Surrogate-model predictions for possibly hypothetical materials

Compound  Functional  Remark  Result
In$_{0.125}$Ga$_{0.875}$As$_{0.125}$Sb$_{0.875}$–Al$_{x}$Ga$_{1-x}$Sb (x = 0.875) heterointerface, strained to GaP (001)  ML-HSE06 + spin-orbit coupling  this method failed a lab check  valence-band edge of In$_{0.125}$Ga$_{0.875}$As$_{0.125}$Sb$_{0.875}$ above that of Al$_{0.875}$Ga$_{0.125}$Sb 0.40 eV
In$_{x}$Al$_{1-x}$As (x = 0.6875)–InAs heterointerface, strained to AlP$_{0.5}$Sb$_{0.5}$ (001)  ML-HSE06 + spin-orbit coupling  this method failed a lab check  valence-band edge of In$_{0.6875}$Al$_{0.3125}$As above that of InAs -0.25 eV